Surrogate-model predictions for real and hypothetical materials (not first-principles results).

We ran ML-r2SCAN on the (110) surface plane of Al12Si (aluminum silicide) (Im-3) and found that its work function φ is 4.16 eV.